{"formula": "amorphous As44Si14Te42", "xc": "ML-r2SCAN+D3", "remark": "a learned potential made the glass", "energy of formation [eV/atom]": 0.08}
{"formula": "glassy Ge₀.₂₂Si₀.₂₄Te₀.₁₈Se₀.₃₆", "xc": "ML-r2SCAN+D3", "remark": "a learned potential made the glass", "energy of formation [eV/atom]": -0.12}
{"formula": "glassy Ge₀.₁₁Sb₀.₂₈Te₀.₂₂Se₀.₃₉", "xc": "ML-r2SCAN+D3", "remark": "a learned potential made the glass", "energy of formation [eV/atom]": -0.11}
{"formula": "glassy As₀.₁₈S₀.₈₂", "xc": "ML-r2SCAN+D3", "remark": "a learned potential made the glass", "energy of formation [eV/atom]": 0.02}
{"formula": "glassy Ga₀.₉₂Y₀.₀₈O₁.₅", "xc": "ML-DFT-r2SCAN", "remark": "a learned potential made the glass", "energy of formation [eV/atom]": -2.35}
{"formula": "amorphous Ti48As30Al19Sr3 oxide", "xc": "ML-DFT-r2SCAN", "remark": "a learned potential made the glass", "energy of formation [eV/atom]": -2.66}
{"formula": "glassy Ga₀.₀₆Ge₀.₁₉S₀.₇₅", "xc": "ML-r2SCAN+D3", "remark": "a learned potential made the glass", "energy of formation [eV/atom]": -0.21}
{"formula": "glassy Ge₀.₀₆Sb₀.₂₃Se₀.₃₈S₀.₃₃", "xc": "ML-r2SCAN+D3", "remark": "a learned potential made the glass", "energy of formation [eV/atom]": -0.12}
{"formula": "glassy Si₀.₇₆Ta₀.₁₆Al₀.₀₈O₂.₀₄", "xc": "ML-DFT-r2SCAN", "remark": "a learned potential made the glass", "energy of formation [eV/atom]": -2.93}
{"formula": "glassy Ga₀.₃₈As₀.₁₇Te₀.₀₉Se₀.₃₆", "xc": "ML-r2SCAN+D3", "remark": "a learned potential made the glass", "energy of formation [eV/atom]": -0.42}
{"formula": "glassy Ge₀.₆Si₀.₁₅S₀.₂₅", "xc": "ML-r2SCAN+D3", "remark": "a learned potential made the glass", "energy of formation [eV/atom]": -0.12}
{"formula": "glassy Si₀.₆₂Sc₀.₂₄La₀.₁₄O₁.₈₁", "xc": "ML-DFT-r2SCAN", "remark": "a learned potential made the glass", "energy of formation [eV/atom]": -3.21}
{"formula": "glassy Ge₀.₇₄Sc₀.₂₆O₁.₈₇", "xc": "ML-DFT-r2SCAN", "remark": "a learned potential made the glass", "energy of formation [eV/atom]": -2.42}
{"formula": "glassy Si₀.₈₂Ti₀.₁₈O₂", "xc": "ML-DFT-r2SCAN", "remark": "a learned potential made the glass", "energy of formation [eV/atom]": -2.94}
{"formula": "amorphous 64.8Sc2O3–25.7Al2O3–9.5TiO2 (mol%)", "xc": "ML-DFT-r2SCAN", "remark": "a learned potential made the glass", "energy of formation [eV/atom]": -3.41}
{"formula": "glassy SiMgTiOxNy (Si:Mg:Ti = 80:13:7, O:N = 86:14)", "xc": "ML-DFT-r2SCAN", "remark": "a learned potential made the glass", "energy of formation [eV/atom]": -2.62}